Estimated by a model fitted to DFT

* rhombohedral LaAlO3 (space group R-3c), Na on Al's site next to Ti on Al's site: ML-HSE06 binding energy E_b for Fermi level at the conduction band minimum (positive means attraction) 0.05 eV
* monoclinic HfO2, O-vacancy-assisted migration of O-site N, 1+ charge state: ML-r²SCAN migration barrier 2.24 eV
* zircon-type HfSiO4, defect pair of a Ga-for-Si substitution and a Na-for-Si substitution: ML-estimated HSE06 binding energy E_b for Fermi level in the middle of the gap (positive means attraction) -1.05 eV
* LiTaO3 (space group R3c), Mn migration by the interstitial mechanism, rhombohedral, charge +3: ML-estimated r²SCAN migration barrier 1.84 eV
* 3C-GaP, defect pair of a B-for-Ga substitution and Cl at an interstitial site: ML-estimated HSE06 binding energy E_b for B(Ga)⁰ + Cl(i)⁻ ⇌ (B(Ga)-Cl(i))⁻ (positive means attraction) 0.4 eV
* GaSb (space group F-43m), S migration by the interstitial mechanism, zinc-blende, charge -2: surrogate HSE06 migration barrier 1.2 eV
* θ-Al2O3, defect pair of an As-for-O substitution and a Ga-for-Al substitution: ML-predicted HSE06 binding energy E_b for As(O)³⁺ + Ga(Al)⁰ ⇌ (As(O)-Ga(Al))³⁺ (positive means attraction) 0.29 eV
* ordered Hf0.5Zr0.5O2 (space group Pc), defect pair of a La-for-Hf substitution and the O self-interstitial, an ordered alloy: ML-predicted HSE06 binding energy E_b for La(Hf)⁻ + O(i)²⁻ ⇌ (La(Hf)-O(i))³⁻ (positive means attraction) 0.35 eV
* 3C-SiC (space group F-43m), Be on Si's site next to interstitial Fe: ML-estimated HSE06 (remark: shallow levels aren't counted) (+/0) defect level below the bottom of the conduction band 1.48 eV
* zincblende Si0.5Ge0.5, defect pair of a Sb-for-Si substitution and vanadium at an interstitial site, an ordered alloy: ML-estimated HSE06 binding energy E_b for Sb(Si)⁺ + vanadium(i)⁰ ⇌ (Sb(Si)-vanadium(i))⁺ (positive means attraction) 0.16 eV
* rutile SnO2 (space group P4_2/mnm), defect pair of a Mg-for-Sn substitution and a Mg-for-Sn substitution: surrogate HSE06 (remark: shallow levels aren't counted) (0/−) defect level above the top of the valence band 1.13 eV
* AlAs (space group F-43m), Sn migration by the interstitial mechanism, zinc-blende, charge 0: ML-r²SCAN migration barrier 1.08 eV